Machine-learning estimates, not calculations

| formula | space group | case | functional | fixed-charge binding energy (q = +5) [eV] |
|---|---|---|---|---|
| monoclinic HfO2 | P21/c | Hf atom at an interstitial site beside an extra, interstitial Fe atom | ML-HSE06 | -0.62 |